Estimated by a model fitted to DFT

m-hafnia, B–S complex (B_Hf–S_O) by ML-estimated HSE06 (remark: shallow levels aren't counted) → (5+/3+) defect level above the top of the valence band 1.14 eV
diamond-cubic Ge [Fd-3m], interstitial Cu next to interstitial Ge by ML-estimated HSE06 (remark: shallow levels aren't counted) → (3+/1+) defect level above the top of the valence band 0.07 eV
zincblende SiGe, Bi–Cr complex (Bi_Ge–Crᵢ), an ordered alloy by estimated HSE06 (remark: shallow levels aren't counted) → (2+/1+) defect level above the top of the valence band 0.42 eV
4H-silicon carbide, Cl–O complex (Cl_C–O_C) by ML-HSE06 (remark: shallow levels aren't counted) → (2+/1+) defect level above the top of the valence band 2.06 eV
beta-Ga2O3 [C2/m], Mo on Ga's site next to Mo on Ga's site by ML-predicted HSE06 (remark: shallow levels aren't counted) → (4+/3+) defect level above the top of the valence band 1.51 eV
wurtzite GaN [P63mc], Li on Ga's site next to Zr on Ga's site by ML-HSE06 (remark: shallow levels aren't counted) → (1+/0) defect level above the top of the valence band 0.13 eV
sapphire (aluminum oxide), Nb–C complex (Nb_Al–Cᵢ) by ML-estimated HSE06 (remark: shallow levels aren't counted) → (3+/2+) defect level above the top of the valence band 2.37 eV
A-type lanthana, Mn–Se complex (Mn_La–Se_O) by estimated HSE06 (remark: shallow levels aren't counted) → (5+/4+) defect level above the top of the valence band 0.87 eV
β-silicon nitride [P6₃/m], As–Zn complex (As_Si–Zn_Si) by surrogate HSE06 (remark: shallow levels aren't counted) → (0/1-) defect level above the top of the valence band 0.93 eV
aluminum nitride, Li–P complex (Li_Al–P_Al) by surrogate HSE06 (remark: shallow levels aren't counted) → (2+/1+) defect level above the top of the valence band 0.24 eV
carbon [Fd3̄m], Ag–Sc complex (Ag_C–Sc_C) by ML-estimated HSE06 (remark: shallow levels aren't counted) → (2+/1+) defect level above the top of the valence band 0.52 eV
ceria (cerium dioxide), C–W complex (C_Ce–W_Ce) by ML-HSE06 (remark: shallow levels aren't counted) → (3+/2+) defect level above the top of the valence band 0.65 eV
monoclinic zirconium dioxide, W–C complex (W_Zr–Cᵢ) by estimated HSE06 (remark: shallow levels aren't counted) → (5+/4+) defect level above the top of the valence band 2.27 eV
α-beryllium oxide, complex formed by an interstitial Cl atom and an interstitial vanadium atom by surrogate HSE06 (remark: shallow levels aren't counted) → (2-/3-) defect level above the top of the valence band 9.38 eV
gallium arsenide, Hf–Li complex (Hf_Ga–Liᵢ) by surrogate HSE06 (remark: shallow levels aren't counted) → (2+/0) defect level above the top of the valence band 1.22 eV
α-quartz silica [P3₂21], Al–N complex (Al_Si–Nᵢ) by surrogate HSE06 (remark: shallow levels aren't counted) → (1+/0) defect level above the top of the valence band 1.82 eV
rutile germania [P4₂/mnm], C–Cu complex (Cᵢ–Cuᵢ) by ML-predicted HSE06 (remark: shallow levels aren't counted) → (3+/2+) defect level above the top of the valence band 1.68 eV
rutile titanium dioxide [P4₂/mnm], Be–Sc complex (Be_Ti–Sc_Ti) by ML-estimated HSE06 (remark: shallow levels aren't counted) → (0/1-) defect level above the top of the valence band 0.48 eV
cassiterite (tin dioxide), Ca–Ni complex (Ca_Sn–Ni_Sn) by ML-estimated HSE06 (remark: shallow levels aren't counted) → (2-/3-) defect level above the top of the valence band 2.29 eV
gallium phosphide, Ti–vacancy complex (Ti_Ga–V_P) by estimated HSE06 (remark: shallow levels aren't counted) → (0/1-) defect level above the top of the valence band 1.3 eV
disilicon dinitride oxide [Cmc2₁], vacancy–Mn complex (V_O–Mnᵢ) by ML-predicted HSE06 (remark: shallow levels aren't counted) → (3+/2+) defect level above the top of the valence band 0.05 eV
rhombohedral perovskite LAO, Zn–N complex (Zn_La–Nᵢ) by ML-estimated HSE06 (remark: shallow levels aren't counted) → (3+/2+) defect level above the top of the valence band 0.45 eV
CuAu-type GaInAs₂, C–Na complex (C_As–Na_Ga), an ordered alloy by surrogate HSE06 (remark: shallow levels aren't counted) → (0/1-) defect level above the top of the valence band 0.13 eV
h-boron nitride [P6₃/mmc], Ca–Be complex (Ca_B–Beᵢ) by ML-HSE06 (remark: shallow levels aren't counted) → (1+/1-) defect level above the top of the valence band 4.82 eV